Formula  Symmetry  Case  Functional  Remark  Result
LiAlB2O5  C2/c  -  ML-r²SCAN  -  static ε_r 4.82
Pt3Rh on a ZrO2 substrate  -  -  ML-r²SCAN  a learned potential made the glass  W_sep (unrelaxed) 1.57 J/m2
Ga0.1875In0.8125As/Al0.5In0.5As heterostructure on a (001) In0.375Ga0.625As substrate  -  -  ML-HSE06 + SOC  this method failed a lab check  VBM of In0.8125Ga0.1875As relative to In0.5Al0.5As 0.38 eV
monoclinic BaCrN4Th  P2_1/m, No. 11  -  ML-r²SCAN  -  K_0 73 GPa
tetragonal B2Nb3(310) slab  P4/mbm, No. 127  -  ML-r2SCAN+rVV10  -  E_vac − E_F 4.13 eV
hexagonal Al3C3V(10-11) slab  P6_3/mmc, No. 194  -  ML-RPBE  -  RPBE adsorption energy of C 2.50 eV
AlSb(001) contacted by Pt3Sn  -  -  ML-r²SCAN  -  interface energy -0.84 J/m2
c-BN(001) contacted by NiSi2  -  -  ML-r²SCAN  -  interface energy 3.44 J/m2
trigonal Be2N2Sr  P-3m1, No. 164  point defect Be_i  ML-DD-RSH-CAM  further charges may be stable  transition level ε(+1/0) measured from the VBM 3.05 eV
triclinic Co2Fe3Ge5Mg  P1, No. 1  -  ML-r2SCAN, quasi-harmonic to first order  -  α_V/3 at room temperature (r2SCAN) 14.0 10⁻⁶/K
film of rock-salt MgO(100) on orthorhombic CoAsS(010)  -  -  ML-r2SCAN+rVV10 with HSE06 band edges  -  VBM of MgO relative to CoAsS -0.39 eV
monoclinic Mn(H2PO4)2·2H2O  P2_1/c, No. 14  neutral point defect V_O, O-rich growth conditions  ML-r2SCAN+U  -  ΔE_f 3.63 eV